# Values estimated by a neural network for possibly hypothetical materials (not calculations)

ML-r2SCAN+rVV10 gives Os2SBr2Cl2O (Ama2) a mean linear CTE at 300 K of 12.0 10⁻⁶/K.
ML-r2SCAN, quasi-harmonic to first order predicts that Pd16Se7 (I-43m) has a r²SCAN orientation-averaged coefficient of linear thermal expansion at 300 K of 11.7 10⁻⁶/K.
ML-r²SCAN gives Mn8BeSi3C (I4/mmm) a mean linear CTE at 300 K of 11.3 10⁻⁶/K.
ML-r²SCAN gives LaCoIn2 (Cmcm) a mean linear CTE at 300 K of 15.0 10⁻⁶/K.
ML-r²SCAN gives GaGeCN (P-31c) a mean linear CTE at 300 K of 3.7 10⁻⁶/K.
ML-r²SCAN predicts that CsRbGd2O4 (P-6m2) has a mean linear CTE at 300 K of 12.8 10⁻⁶/K.
ML-r2SCAN, quasi-harmonic to first order gives Y2HfCo3B4 (Pmmm) a r²SCAN orientation-averaged coefficient of linear thermal expansion at 300 K of 7.5 10⁻⁶/K.
ML-r2SCAN, quasi-harmonic to first order predicts that Ti5Nb15CoBi8Ir3 (Cm) has a r²SCAN orientation-averaged coefficient of linear thermal expansion at 300 K of 7.7 10⁻⁶/K.
ML-r2SCAN, quasi-harmonic to first order predicts that Zn3Sc2O6 (Pmc21) has a r²SCAN orientation-averaged coefficient of linear thermal expansion at 300 K of 5.8 10⁻⁶/K.
ML-r²SCAN predicts that Sc3AuZn (Cmcm) has a mean linear CTE at 300 K of 12.9 10⁻⁶/K.
ML-r2SCAN, quasi-harmonic to first order predicts that Ba2Tl2AsPO7 (P-1) has a r²SCAN orientation-averaged coefficient of linear thermal expansion at 300 K of 16.1 10⁻⁶/K.
ML-r2SCAN, quasi-harmonic to first order predicts that MgAl2 (P-3m1) has a r²SCAN orientation-averaged coefficient of linear thermal expansion at 300 K of 19.2 10⁻⁶/K.